HfAs2Te4 (space group R-3m, rhombohedral)
functional: ML-r2SCAN+rVV10
effective mass of holes: 0.259 m_0

Ge0.8125Si0.1875–Ge0.5Si0.5 heterointerface grown on Si0.0625Ge0.9375(001)
functional: ML-HSE06 with spin–orbit coupling
remark: this method failed a lab check
conduction-band offset (second layer minus the first layer): -0.34 eV

CrAcCa6N7 (space group Ama2, orthorhombic)
functional: ML-DFT (r2SCAN)
ε∞ (r2SCAN): 6.21

Os3Cu/a-ZrO2 stack
functional: ML-DFT (r2SCAN)
remark: a learned potential made the glass; this method failed a lab check
metal gate effective work function: 4.40 eV

V dissolved in Ru at 900 K
functional: ML-DFT (r2SCAN)
free energy of grain boundary segregation: -0.18 eV

Y0.5Bi0.5Al0.75Sc0.25O3/LaAl0.5In0.5O3 on KTaO3(001)
functional: an ML model of a dielectric-dependent hybrid with spin–orbit coupling
remark: this method failed a lab check
conduction-band offset (second layer minus the first layer): 1.35 eV

Rh2Zr13 (space group Pca2_1, orthorhombic)
functional: ML-DFT (r2SCAN)
compression modulus: 102 GPa

Mg8Ir4B (space group Fd-3m), neutral Mg vacancy, Mg-rich
functional: ML-DFT (r2SCAN)
formation enthalpy: 1.86 eV

SnAg2K2Te4 (space group P2/c, monoclinic), neutral V_Ag defect, Ag-rich
functional: ML-r2SCAN+rVV10
formation enthalpy: 0.53 eV

Al9Pt2Mg (space group I4_1/amd, tetragonal)
functional: ML-DFT (r2SCAN)
plasma energy ħω_p: 3.43 eV

Pd9RhFe2(001) (space group P4/mmm, tetragonal)
functional: ML-DFT (r2SCAN)
E_vac − EF: 4.72 eV

Re2TlKO8 (space group P-3m1, trigonal)
functional: ML-r2SCAN+rVV10
effective mass of holes: 3.3 m_0